Neural-network predictions for possibly hypothetical materials (not calculations):

[ML-r2SCAN+rVV10] Ba6Bi2Sb3I2Cl7 in C2/c, at 300 K: median lifetime (heat carriers) = 9.7 ps
[ML-r2SCAN+rVV10] Ca2SnTe3 in #71: distance to the next conduction band = 0.51 eV